Values estimated by a neural network for materials that may not exist.

Calculations on AlCuO4Tl2 (P21) with ML-DFT-r2SCAN yield a C13 of 29 GPa.

With ML-DFT-r2SCAN, we obtain for LaPt2Cu3 (Cmmm) an interband ε_2 at 5 eV of 6.56.

With ML-DFT-r2SCAN, we obtain for NbRhSc2 (P4/mmm) a 633 nm reflectance of 61.3 %.

Calculations on CeHfRh2 (Cmcm) with ML-DFT-r2SCAN yield an ε″(633 nm) of 19.9.

With ML-r2SCAN shifted to the HSE06 gap, we obtain for AgCeO5V (C2/c) a direct optical absorption onset E_onset at 1 μm⁻¹ of 3.29 eV.

Calculations on B6Co2Zr (P6/mmm) with ML-DFT-r2SCAN yield an interband ε_2 at 1.25 eV of 29.3.

With ML-DFT-r2SCAN, we obtain for Cu6Se8WZr (F-43m) a hole DOS mass m_dh of 2.42 m0.

Calculations on CrMn4Se8V (C2/m) with ML-DFT-r2SCAN yield a total magnetic moment per atom of 1.504 μB per atom.